These calculated values have been blurred a little, so none is exact.

Within the approximate r²SCAN approximation, the energy of the lowest-lying structure found with net charge +1 and pair distance 4.52 Å, referenced to the closest pair for Al on Ti's site next to a vacancy of O in rutile TiO2 (P42/mnm) (remark: sensitive to the host's soft mode) takes the value 0.3 eV.
In this work, the energy of the lowest-lying structure found with net charge 0 and pair distance 3.52 Å, referenced to the closest pair for the Sc_Hf–F_O pair in ferroelectric orthorhombic hafnia at the approximate r²SCAN level is 0.25 eV.
According to approximate r²SCAN, the energy of the lowest-lying structure found with net charge -2 and pair distance 3.89 Å, referenced to the closest pair for the Mg_Si–Hf_Si pair in β-silicon nitride equals about -0.69 eV.
Our approximate r²SCAN estimate of the energy of the lowest-lying structure found with net charge -3 and pair distance 4.38 Å, referenced to the closest pair for the V_Ti–F_O pair in antiferrodistortive STO (remark: sensitive to the host's soft mode; the perfect host can distort, which the reference lacks; F_O–v_Ti can rearrange into a lower defect) is 0.40 eV.
